Rough figures, taken from calculations and perturbed at random

## zinc-blende BAs, substitutional Si on the B sublattice diffusing with a B vacancy in charge state -2
approximate HSE06 results
hopping barrier for long-range diffusion (in all three dimensions): 3.82 eV

## GeO2 (P42/mnm), Si migration by the vacancy mechanism, rutile, on Ge's site, paired with a vacancy of Ge, charge -4
approximate r2SCAN results
migration barrier (along [0 0 1]): 2.55 eV

## Al2O3 (R-3c), Cr_int in charge state +3, corundum, unpaired electrons: 3
approximate r2SCAN results
remark: 1 of the search's elastic bands or relaxations gave no result, which could hide a lower path
rate-limiting migration barrier (along [0 0 1]): 3.36 eV

## InGaZnO4, interstitially diffusing Li, q = +1, ordered crystalline
approximate r2SCAN results
rate-limiting migration barrier (along [0 1 0]): 0.11 eV

## Co (P63/mmc), Si_Co with a neighbouring V_Co, hcp
approximate r2SCAN results
migration barrier (within the (0 0 1) plane): 0.49 eV

## SnO2, La_i with charge +3, rutile
approximate HSE06 results
remark: The lowest form's or the saddle's largest moves, in the smaller cell and then in HSE06, add up to over 0.8 Å, so HSE06's value is less sure
rate-limiting migration barrier (in all three dimensions): 1.95 eV

## Y2O3, W(i) in charge state +2, bixbyite, unpaired electrons: 2
approximate r2SCAN results
migration barrier (in all three dimensions): 2.31 eV

## TiO2 (P42/mnm), La migration by the vacancy mechanism, rutile, on Ti's site, paired with a vacancy of Ti, charge -5
approximate r2SCAN results
remark: The guest and the vacancy have formal charges of one sign, so they may repel, and be kept together only by the definition
hopping barrier for long-range diffusion (in all three dimensions): 2.03 eV

## SrTiO3 (I4/mcm), mobile interstitial Si, q = +4, tetragonal
approximate r2SCAN results
migration energy (in all three dimensions): 1.27 eV

## Si, F(i)^-1, diamond-cubic
approximate HSE06 results
migration barrier (in all three dimensions): 0.4 eV

## BN (F-43m), Zn migration by the vacancy mechanism, zinc-blende, on B's site, paired with a vacancy of B, charge -4
approximate r2SCAN results
remark: The guest and the vacancy have formal charges of one sign, so they may repel, and be kept together only by the definition
energy barrier for diffusion (excluding formation) (in all three dimensions): 3.24 eV

## garnet Y3Al5O12, interstitial W atom, q = +2, unpaired electrons: 2
approximate HSE06 results
diffusion barrier (in all three dimensions): 0.9 eV

## MgO, mobile interstitial Pd [0], rock-salt
approximate HSE06 results
diffusion barrier (in all three dimensions): 0.09 eV

## SnO (P4/nmm), Zr migration by the interstitial mechanism, tetragonal, charge +2
approximate r2SCAN results
remark: In r2SCAN a form with the displaced host atom further from the guest, or the host further rearranged, lies up to 0.6 eV below the lowest compact form; The lowest form's or the saddle's largest moves, in the smaller cell and then in HSE06, add up to over 0.8 Å, so HSE06's value is less sure
kinetic barrier to long-range diffusion (within the (0 0 1) plane): 1.89 eV

## AlN, +3 state of interstitial In, wurtzite
approximate r2SCAN results
remark: r2SCAN's barrier changed by +0.38 eV from the smaller supercell to the larger, so it may not be converged in the cell's size; In r2SCAN a form with the displaced host atom further from the guest, or the host further rearranged, lies up to 0.3 eV below the lowest compact form
kinetic barrier to long-range diffusion (within the (0 0 1) plane): 1.51 eV

## MoS2 (P63/mmc), diffusing Pt interstitials [0], bulk 2H
approximate r2SCAN results
remark: r2SCAN's barrier changed by -0.10 eV from the smaller supercell to the larger, so it may not be converged in the cell's size
hopping barrier for long-range diffusion (within the (0 0 1) plane): 1.43 eV